Estimates for ideal, clean interfaces

surrogate r2SCAN+rVV10 predicts that a LiTl(110)/V3B2(100) junction has a work per unit area to separate the interface into two free surfaces of 2.42 J m⁻².